| compound | symmetry | theory | result |
|---|---|---|---|
| CaNaS2Se3WY | P-1, #2 | ML-r2SCAN meta-GGA | r2SCAN gap without the coupling 0.71 eV |
| film of Cu2O (110) (Pn-3m) on AgGaSe2 (101) (I-42d) | - | ML-r2SCAN+rVV10 | interface dipole -0.44 eV |